These calculated values have been blurred a little, so none is exact.

Based on approximate HSE06, the trap level E_t − E_v (−2/−1) for the La–Y complex (LaCa–YCa) in fluorite calcium fluoride (remark: the host may rearrange around La_Ca–Y_Ca(-1); the host may rearrange around La_Ca–Y_Ca(-2); at or just beyond a band edge in HSE06) is estimated at 9.56 eV.
Approximate r2SCAN metastable trap level E_t − E_v (+5/+6) for C on O's site in rutile SnO2 (P42/mnm) (remark: C_O(+6) may not be converged; the host may rearrange around C_O(+6)): about 0.5 eV.
Here the barrier to long-range migration in three dimensions for Pd hopping between interstitial positions in diamond-cubic silicon (neutral charge state) is given by approximate HSE06 as 0.5 eV.
The value we adopt for the approximate HSE06 + SOC conduction band offset (InAs relative to AlAs0.125Sb0.875) of the AlAs1−xSbx (x = 0.875)/InAs heterojunction, pseudomorphic on GaSb(001) is -1.32 eV.
